Learned estimates of DFT results for known or invented materials:

When Nb36CrSi23 (Pmm2, no. 25) is calculated with ML-DFT (r2SCAN), the R at λ = 550 nm is 53.4 %.

When Nb8CAs3Sn3 (R-3m) is calculated with ML-r2SCAN+rVV10, the R at λ = 550 nm is 51.7 %.

We ran ML-DFT (r2SCAN) on Mg3PdZn8 (R3m, no. 160) and found that its R at λ = 550 nm is 71.2 %.

We ran ML-DFT (r2SCAN) on Ti5Mo4Ga (P4/mmm, no. 123) and found that its R at λ = 550 nm is 52.1 %.

We ran ML-DFT (r2SCAN) on Sc4NiGe3 (Pmm2, no. 25) and found that its R at λ = 550 nm is 44.8 %.

We ran ML-DFT (r2SCAN) on Y3Ni2B2 (R-3) and found that its R at λ = 550 nm is 51.1 %.

We ran ML-DFT (r2SCAN) on Li6HfSc8Po3 (P21212) and found that its R at λ = 550 nm is 44.8 %.

We ran ML-DFT (r2SCAN) on Ba6Zn4Fe2P9Pt6 (Cmmm) and found that its R at λ = 550 nm is 39.0 %.

We ran ML-DFT (r2SCAN) on Zr5Co2Rh (I4/mcm, no. 140) and found that its R at λ = 550 nm is 57.7 %.

When ScZrRhAl (P4mm, no. 99) is calculated with ML-DFT (r2SCAN), the R at λ = 550 nm is 54.3 %.

When NbTe4Pd11Pt (Cmmm, no. 65) is calculated with ML-DFT (r2SCAN), the R at λ = 550 nm is 58.4 %.

When Mo3Zn2AlN (P63/mmc) is calculated with ML-DFT (r2SCAN), the R at λ = 550 nm is 53.2 %.

We ran ML-DFT (r2SCAN) on SrAuAg (P21/c) and found that its R at λ = 550 nm is 58.4 %.

We ran ML-DFT (r2SCAN) on LaIr3P2 (C2/m, no. 12) and found that its R at λ = 550 nm is 47.6 %.

We ran ML-DFT (r2SCAN) on Ag2MgGa4 (R-3m, no. 166) and found that its R at λ = 550 nm is 78.4 %.

We ran ML-DFT (r2SCAN) on Sr2Ca2Co9Ni9B2 (P6/mmm) and found that its R at λ = 550 nm is 56.9 %.